Please note that all values here are machine-learned estimates of the indicated method's results, not actual calculations or measurements. Some random noise has been added.

For the segregation energy (dopant energy at the best interface site minus that inside the semiconductor) of one H atom in an interstitial position at the Nb/Si (100) interface (remark: an idealized interface), ML-DFT-r2SCAN yields -1.7 eV.
If you need the dopant segregation energy for the a-SnO2/Si (100) heterointerface hosting S on a host lattice site (remark: an idealized interface; a learned potential made the glass), ML-DFT-r2SCAN gives -1.9 eV.
For reference, the ML-DFT-r2SCAN interface segregation energy (lowest-energy interface site minus semiconductor bulk site) for one Cr atom in an interstitial position at the buried interface of Nb-covered Si (110) (remark: an idealized interface) is about -2.3 eV.
Property: bulk-to-interface transfer energy (dopant energy at the best interface site minus that in the semiconductor); system: the PdGa (relaxed from COD 8103055)/Si (111) heterointerface hosting Mg on a host lattice site (remark: an idealized interface); ML-DFT-r2SCAN value: -2.87 eV.
Estimated segregation energy per atom (most stable interface position minus a position inside the semiconductor) for the Mn_i defect at the Si (111) face beneath a layer of HfGe (remark: an idealized interface) (ML-DFT-r2SCAN): about -3.5 eV.
Within the ML-DFT-r2SCAN approximation, the segregation energy for V3Ir (relaxed from COD 1523683) on Ge (100) with one Mg atom in place of a host Ge atom at the interface (remark: an idealized interface) takes the value -1.89 eV.
If you need the segregation energy (minimum dopant energy over interface sites minus its energy within the semiconductor) for the Hf5Si3/Ge (100) heterointerface hosting an interstitial Na atom (remark: an idealized interface), ML-DFT-r2SCAN gives about -1.11 eV.
When interstitial Ni at the junction of Ir2Si and Ge (110) (remark: an idealized interface) is treated with ML-DFT-r2SCAN, the solute segregation energy (energy with the dopant at its preferred interface site less that with it in the semiconductor) is -1.53 eV.
Using ML-DFT-r2SCAN, we find that the energy of segregation (dopant at the optimal interface site minus dopant in the semiconductor) for the a-Zr0.6Tm0.4O1.54N0.17/Si (100) interface with N at an interstitial site (remark: an idealized interface; a learned potential made the glass) is -1.96 eV.
Applied to one Cr atom in an interstitial position where Re (hcp) meets Si (100) (remark: an idealized interface), ML-DFT-r2SCAN gives the segregation energy as -1.9 eV.
With exchange and correlation described by ML-DFT-r2SCAN, the segregation energy (dopant energy at the best interface site minus that inside the semiconductor) for a single F interstitial at the interface of TiNi2Ga on Si (100) (remark: an idealized interface) is -1.5 eV.
The value we adopt for the ML-DFT-r2SCAN interfacial dopant segregation energy of substitutional Te at the plane of contact between V3Si and Ge (110) (remark: an idealized interface) is -2.1 eV.
Modelling substitutional S on the Si site at the plane of contact between Ni3Ge and Si (111) (remark: an idealized interface) with ML-DFT-r2SCAN, one finds that the segregation energy (energy change on moving the dopant from inside the semiconductor to its most stable interface site) is about -1.8 eV.
Q: What is the ML-DFT-r2SCAN bulk-to-interface segregation energy for the YGa6/Si (111) heterointerface hosting substitutional Se on the Si site (remark: an idealized interface)? A: about -2.08 eV.
Turning to substitutional Te at the interface between VN and Si (110) (remark: an idealized interface), the ML-DFT-r2SCAN solute segregation energy (energy with the dopant at its preferred interface site less that with it in the semiconductor) amounts to -1.6 eV.
The ML-DFT-r2SCAN data give the segregation energy per dopant atom for the Se_Si substitutional defect sitting between the a-Y0.8Sr0.2O1.4 film and the Si (100) surface (remark: an idealized interface; a learned potential made the glass) as -1.0 eV.
